Rough figures, taken from calculations and perturbed at random.

Result for interstitial tin (Sn_i) diffusion in trigonal La2 O3 (P-3m1, hexagonal, q=0), approximate HSE06 level, migration energy barrier Em parallel to the (0 0 1) plane: 0.6 eV.
With exchange and correlation described by approximate r2SCAN, the E_seg,min for vanadium in Al at 850 K is -0.31 eV.
If approximate r²SCAN+rVV10 is used for F-43m BAs(110) on Pna21 BiInO3(010), the resulting work of interfacial separation is about 2.1 J m-2.
For an indium–aluminum defect pair (In_Ga–Al_Ga) in hexagonal GaN, the complex binding energy (neutral defects, positive if bound) expected from approximate HSE06 is -0.33 eV.
If approximate HSE06+SOC is used for GaAs0.625Sb0.375/Al0.75Ga0.25As on GaAs(001), the resulting conduction band discontinuity ΔEc (positive if higher in Al0.75Ga0.25As) is about 0.29 eV.
With exchange and correlation described by approximate r2SCAN, the complex binding energy (F_O^+1 + N_O^+2 → (F_O-N_O)^+3, positive if bound) for a nitrogen–fluorine defect pair (N_O–F_O) in A-type La2O3 (remark: F_O–N_O(+3) has rearranged away from the named sites; the host may rearrange around F_O–N_O(+3); the host may rearrange around N_O(+2)) is about -0.20 eV.
The approximate r2SCAN functional places the shift of the VBO and CBO (In0.5Ga0.5P − GaAs) for the Al-for-Ga or Al-for-In substitution at the heterointerface of In0.5Ga0.5P on (001)-oriented GaAs (impurity sheet density 1.56×10¹⁴ cm⁻²) at about -0.01 eV.
Estimated E_seg (bulk → site) for sample 1 of the contact of amorphous Ti0.33Si0.67 on silicon with Si replaced by P at plane 5, site 1 (4 Si neighbours) (approximate r²SCAN (VASP, unrelaxed, cells: 4)): about -0.74 eV.
In approximate r²SCAN+rVV10 with HSE06 band edges, the conduction band discontinuity ΔEc (positive if higher in In2Se3-oct) associated with monolayer In2Se3-oct stacked on monolayer phosphorene (remark: unreliable, as it has next to no gap) is -1.4 eV.
